Output of a DFT surrogate (not simulated directly)

According to ML-r2SCAN meta-GGA, Te/Ti site exchange in BaTiTe3O9 (No. 188) (charge: 0) has an energy required to interchange two atoms on nearby lattice sites of 1.60 eV. At the ML-r2SCAN meta-GGA level, Ba/Zr site exchange in barium zirconium sulfide (BaZrS3) (No. 62) (charge: 0) shows an energy required to interchange two atoms on nearby lattice sites of 3.71 eV.